# Approximate values from a learned model for possibly hypothetical materials (not simulated directly)

ML-DFT-r2SCAN run on Sr dissolved in Ni at 450 K finished: grain-boundary segregation free energy ΔG_seg = -2.2 eV
ML-DFT-r2SCAN run on Mn dissolved in Ti at 600 K finished: grain-boundary segregation free energy ΔG_seg = -0.2 eV
ML-DFT-r2SCAN run on Y dissolved in Ir at 850 K finished: grain-boundary segregation free energy ΔG_seg = -1.4 eV
ML-DFT-r2SCAN run on La in Ti at 750 K finished: grain-boundary segregation free energy ΔG_seg = -0.4 eV
ML-DFT-r2SCAN run on Fe dissolved in Cu at 600 K finished: grain-boundary segregation free energy ΔG_seg = -0.1 eV
ML-DFT-r2SCAN run on O dissolved in Al at 400 K finished: grain-boundary segregation free energy ΔG_seg = -0.4 eV
ML-DFT-r2SCAN run on Be dissolved in Pt at 700 K finished: grain-boundary segregation free energy ΔG_seg = -0.4 eV
ML-DFT-r2SCAN run on Al dissolved in W at 550 K finished: grain-boundary segregation free energy ΔG_seg = -0.6 eV
ML-DFT-r2SCAN run on Na dissolved in Ta at 550 K finished: grain-boundary segregation free energy ΔG_seg = -1.0 eV
ML-DFT-r2SCAN run on Pt in W at 600 K finished: grain-boundary segregation free energy ΔG_seg = -1.7 eV
ML-DFT-r2SCAN run on N dissolved in Al at 550 K finished: grain-boundary segregation free energy ΔG_seg = -0.4 eV
ML-DFT-r2SCAN run on Cl dissolved in Ag at 750 K finished: grain-boundary segregation free energy ΔG_seg = -0.5 eV
ML-DFT-r2SCAN run on Au dissolved in Ta at 900 K finished: grain-boundary segregation free energy ΔG_seg = -0.5 eV
ML-DFT-r2SCAN run on Cl dissolved in W at 900 K finished: grain-boundary segregation free energy ΔG_seg = -2.8 eV
ML-DFT-r2SCAN run on K in Ag at 750 K finished: grain-boundary segregation free energy ΔG_seg = -0.8 eV
ML-DFT-r2SCAN run on Ba dissolved in Ag at 500 K finished: grain-boundary segregation free energy ΔG_seg = -1.4 eV
ML-DFT-r2SCAN run on Ca dissolved in Cu at 800 K finished: grain-boundary segregation free energy ΔG_seg = -1.3 eV
ML-DFT-r2SCAN run on La in Ir at 500 K finished: grain-boundary segregation free energy ΔG_seg = -2.2 eV
ML-DFT-r2SCAN run on Pb dissolved in Ag at 600 K finished: grain-boundary segregation free energy ΔG_seg = -0.3 eV
ML-DFT-r2SCAN run on Br dissolved in Ag at 500 K finished: grain-boundary segregation free energy ΔG_seg = -0.6 eV
ML-DFT-r2SCAN run on Zn in Ni at 800 K finished: grain-boundary segregation free energy ΔG_seg = -0.2 eV
ML-DFT-r2SCAN run on Ti dissolved in Co (hcp) at 750 K finished: grain-boundary segregation free energy ΔG_seg = -0.3 eV
ML-DFT-r2SCAN run on Tc in Cu at 650 K finished: grain-boundary segregation free energy ΔG_seg = -0.3 eV
ML-DFT-r2SCAN run on Sc dissolved in Ru at 900 K finished: grain-boundary segregation free energy ΔG_seg = -0.5 eV